All values below are estimates from a machine-learned model of what the named method would give, not calculations or measurements. Some random noise has been added.

With the estimated HSE06 functional, the pair binding energy (neutral charge states, negative if unbound) for Nb at a site normally held by Ge and one F atom in an interstitial position in adjacent positions in the germanium lattice works out to 1.94 eV.
For a system consisting of Si (Fd-3m) with one Cl atom in an interstitial position sitting right next to interstitial Cl, the estimated HSE06 complex binding energy (sum of the two neutral formation energies minus that of the neutral pair) is about 0.5 eV.
We consider a defect pair in Si with an interstitial Hf atom next to a single Co interstitial, for which the estimated HSE06 neutral complex binding energy is about 1.42 eV.
What does estimated HSE06 give for the defect-pair binding energy (all species neutral, positive for attraction) of the nearest-neighbour configuration of Sr on a host lattice site and a single Be atom replacing Si in Si? about 1.96 eV.
Our estimated HSE06 estimate of the pair binding energy for a single W atom replacing Ge immediately neighbouring one As atom in place of a host Si atom in SiGe (F-43m) (remark: all defects neutral) is 1.61 eV.
Evaluating the pairwise binding energy for the nearest-neighbour configuration of the Mo_Si substitutional defect and Sr substituting for Si in Si (remark: all defects neutral) with estimated HSE06 gives 2.8 eV.
We report the estimated HSE06 defect-pair binding energy for a single Nb interstitial next to Br occupying one Ge site in Ge (Fd-3m) (remark: all defects neutral) as about 2.2 eV.
Estimated HSE06 | germanium containing a substitutional Ag atom and Sr at a site normally held by Ge as nearest neighbours (remark: all defects neutral) | pairwise binding energy | 1.6 eV
In this work, the binding energy (energy released when two neutral defects form a neutral pair) for the first-neighbour pair formed by substitutional Sb and Re substituting for Ge in Ge (Fd-3m) at the estimated HSE06 level is 1.18 eV.
The estimated HSE06 prediction for the interstitial binding energy (relative to the existing neutral cluster and a distant neutral interstitial, positive if bound) of Si (Fd-3m) containing the Cr_i defect attached to the dopant-decorated vacancy Se3V is 1.26 eV.
At the estimated HSE06 level, the trap binding energy (last interstitial only, all species neutral, positive if trapped) for a complex of one vacancy and one Se on adjoining lattice sites in silicon after capturing Nb at an interstitial site is 2.90 eV.
The estimated HSE06 value of the pair binding energy (neutral charge states, negative if unbound) for a defect pair in SiGe, ordered as zinc blende (the real alloy is random) with an interstitial B atom next to Fe occupying one Si site is about 3.6 eV.
Here the stepwise interstitial binding energy for the defect in silicon made by adding one Co atom in an interstitial position to a cluster of one Mg substituted next to a vacancy (remark: all defects neutral) is given by estimated HSE06 as 2.8 eV.
Estimated HSE06 | the first-neighbour pair formed by Al on the Ge sublattice and Se at a site normally held by Si in SiGe, ordered as zinc blende (the real alloy is random) | defect-pair binding energy (all species neutral, positive for attraction) | 2.1 eV
In the estimated HSE06 description of a dopant-vacancy complex of composition In3GaV in Si, the total association energy (energy released when the vacancy and all dopants come together, all species neutral) is 6.6 eV.
